{"formula": "Mg2Mn2AlZn10Pt10", "sg": "Cm", "xc": "ML-DFT-r2SCAN", "ωp [eV]": 4.07}
{"formula": "film of RuO2(110) on CsBr(110)", "xc": "ML-r2SCAN+rVV10 with HSE06 band edges", "remark": "this method failed a lab check", "electron barrier height [eV]": 3.29}
{"formula": "Hf4CoPd", "sg": "F-43m", "xc": "ML-DFT-r2SCAN", "G [GPa]": 39.4}
{"formula": "WSi2N4 monolayer in contact with Au(111)", "xc": "ML-r2SCAN+rVV10 with HSE06 band edges", "remark": "this method failed a lab check", "electron barrier height [eV]": 1.56}
{"formula": "Ti14CdHgH4C12", "sg": "C2/m", "xc": "ML-DFT-r2SCAN", "estimated VBM–CBM gap [eV]": 0.00}
{"formula": "MoS2 monolayer in contact with Ru(11-20)", "xc": "ML-r2SCAN+rVV10", "energy per unit area to separate the interface into unrelaxed slabs [J/m^2]": 2.33}
{"formula": "Ru/α-Ga2O3(0001) interface", "xc": "ML-r2SCAN with HSE06 band edges", "remark": "this method failed a lab check", "electron barrier height [eV]": 1.31}
{"formula": "indium silicon titanium oxide glass (Si/(In+Si+Ti) = 0.26, Ti/(In+Si+Ti) = 0.08)", "xc": "ML-DFT-r2SCAN", "remark": "a learned potential made the glass", "static dielectric constant": 13.2}
{"formula": "Cu48Sn12Pd8Au", "sg": "P4mm", "xc": "ML-DFT-r2SCAN", "ωp [eV]": 5.46}
{"formula": "film of MgAg(110) on orthorhombic TiO2(001)", "xc": "ML-r2SCAN+rVV10 with HSE06 band edges", "remark": "this method failed a lab check", "electron barrier height [eV]": 0.48}
{"formula": "B1 AlN", "case": "Ga on the N site", "xc": "ML-r2SCAN with HSE06 band edges", "remark": "further charges may be stable", "ε(-/0) − Ev [eV]": 3.29}
{"formula": "K2MgH4(001)/Cu2CdGeSe4(001) junction", "xc": "ML-r2SCAN+rVV10 with HSE06 band edges", "band offset VBM(film) − VBM(substrate) [eV]": -1.04}
{"formula": "PbHf0.25Ge0.75O3–KNbO3 heterointerface on a (001) AgNbO3 substrate", "xc": "an ML model of a dielectric-dependent hybrid + spin-orbit coupling", "remark": "this method failed a lab check", "band offset CBM(second layer) − CBM(first layer) [eV]": -0.90}
{"formula": "In0.5Ga0.5P–Al0.375Ga0.625As0.625P0.375 heterointerface on a (001) GaAs substrate", "xc": "ML-HSE06 + spin-orbit coupling", "remark": "this method failed a lab check", "band offset VBM(first layer) − VBM(second layer) [eV]": -0.15}
{"formula": "lead magnesium oxide glass (Pb0.57Mg0.43O)", "xc": "ML-r2SCAN+rVV10", "remark": "a learned potential made the glass", "ΔEf [eV atom⁻¹]": -1.85}
{"formula": "ThHSBr", "sg": "R3m", "xc": "ML-r2SCAN+rVV10", "conduction-band effective mass [m_0]": 2.09}